Estimated by a model fitted to DFT

Within surrogate HSE06, a complex of Ca replacing a Hf atom and a P atom occupying a Hf site in monoclinic HfO2 (space group P21/c) is found to have a reaction energy gain for Ca_Hf(-2) + P_Hf(-1) → Ca_Hf–P_Hf(-3) of 0.1 eV.